README: all listed values are machine-learned estimates of what the stated method would give and should not be cited as calculations or measurements. Some random noise has been added.

Density functional theory with estimated r2SCAN+rVV10 puts the work of separation for Cu(111) deposited over B at 0.15 monolayer coverage on BaO-ended cubic perovskite-type BaZrO3(001) (remark: this method failed a lab check: a work of adhesion's change between two substrates) at about 1.6 J/m².
Using estimated HSE06, we find that the neutral-pair binding energy for InP (F-43m) with an extra Cu atom between lattice sites sitting right next to Fe at a site normally held by In is 0.88 eV.
The estimated HSE06 number for the pair binding energy (energy of the isolated neutral defects minus that of the neutral pair) of Be at a site normally held by Ce next to a single Zr interstitial in CeO2 is 6.78 eV.
Estimated HSE06 binding energy for a pair of adjacent defects in silicon comprising Pd occupying one Si site and a substitutional Cd atom (remark: all defects neutral): 0.9 eV.
